Estimates for ideal, clean interfaces

Q: What does surrogate r²SCAN+rVV10 give for the cubic LiZn(111)/cubic BeSe(110) interface (remark: this method failed a lab check: work of separation)?
A: The work of separation is 0.65 J/m^2.

Task: estimate the surrogate r²SCAN+rVV10 result for I4/mmm Ba2ZnN2(110) on P42/mnm GeO2(110).
Answer: work of separation 1.05 J/m^2

Task: estimate the surrogate r²SCAN+rVV10 result for the cubic TmAu(110)/cubic AgBr(111) interface (remark: this method failed a lab check: work of separation).
Answer: work of separation 1.76 J/m^2

Task: estimate the surrogate r²SCAN+rVV10 result for the tetragonal LiOH(001)/orthorhombic Ag2BaSnS4(001) interface.
Answer: work of separation 0.21 J/m^2

Q: What does surrogate r²SCAN+rVV10 give for the cubic Rb2S(110)/orthorhombic SiS2(010) interface?
A: The work of separation is 0.25 J/m^2.

Q: What does surrogate r²SCAN+rVV10 give for I4/mmm Rb2HgO2(001) on R-3 NaBiO3(0001)?
A: The work of separation is 0.56 J/m^2.

Q: What does surrogate r²SCAN+rVV10 give for the cubic ZnGa2O4(100)/rhombohedral KSmS2(10-14) interface?
A: The work of separation is 1.24 J/m^2.

Q: What does surrogate r²SCAN+rVV10 give for P42/mnm V8N(100) on P-6m2 MoP(10-11)?
A: The work of separation is 5.04 J/m^2.